Values estimated by a neural network for materials that may not exist.

[ML-r²SCAN] Dy2Pd12Al5 (R-3m), (01-15) surface: vacuum work function = 4.23 eV